Estimates, from a fitted model

Columns: ML-estimated static permittivity; ML-estimated fundamental gap [electronvolts]; ML-estimated thermal conductivity [W/(m K)]; ML-estimated ΔH_f [eV per atom]; ML-estimated bulk modulus K [GPa]
KNaMoO4 6.1 4.56 2.06 -2.20 35
Cd₀.₇₃Zn₀.₂₇O 16 2.56 5.6 -1.43 150
Pr₀.₀₆Ce₀.₉₄B₄ClO₈ 6.6 3.37 5.00 -2.77 60
Lu2Te3 16 1.22 1.87 -1.47 39
Ba2VHO5 12 3.51 1.64 -2.72 57
Mg₄RbAs₃ 13 1.46 2.82 -0.78 32
Hf₂SeN₂ 21 2.67 9.0 -1.89 170
NiV₂Ca₂O₈ 10 2.28 2.98 -2.65 90
Na1.55Li0.45TeO4 9 3.78 2.58 -1.69 64
Ne₀.₈Ca₀.₂ 3.6 10.79 21.0 -1.02 4.0
Cd₆Yb₆Si₂O₁₉ 17 3.85 3.51 -2.80 150
Cs2MoO0.31Cl5.69 6.2 1.40 0.64 -1.75 13
TaSO₄ 15 4.06 3.79 -2.18 51
VLuS₄ 12 1.41 2.52 -1.37 54
YbTbO₃ 21 4.21 3.38 -3.82 150
potassium thioarsenite 7.6 2.97 1.12 -1.12 18
W₂K₄Br₁₀O 9 1.30 0.63 -1.41 16
Ba₀.₆₆Ni₀.₃₄O 18 1.89 1.92 -2.34 80
W₂Lu₆O₁₅ 18 3.60 2.05 -3.36 160
MgFe₀.₀₃₆₈Co₀.₈₈₃₂Al₀.₁₆Ge₁.₉₂Te₆ 18 0.54 0.96 -0.36 34
In(BrO3)3 9 4.76 1.75 -0.30 25
SrHf₀.₇Ti₀.₃O₃ 48 3.79 3.66 -3.61 160
Al3SbAg8S10 11 2.22 0.234 -0.55 48
Tl₄INO₄ 15 2.47 0.59 -0.52 28
SmN₉O₆ 5.2 3.66 2.30 -0.36 26
Te₂As₂O₉ 12 3.93 3.07 -1.29 48
cubic Ru₂Lu₂O₇ (space group #227) 18 0.64 3.58 -2.46 210
Al₂Br₂CdI₆ 5.6 3.83 0.463 -0.94 11
Bi0.21Y0.79VO4 16 3.04 3.61 -2.91 130
MoCa₃O₆ 18 2.94 2.91 -2.94 120
MoSeCoO₆ 11 2.81 2.08 -1.44 55
Cu₂Cs₇Br₁₁ 6.0 1.89 0.58 -1.60 13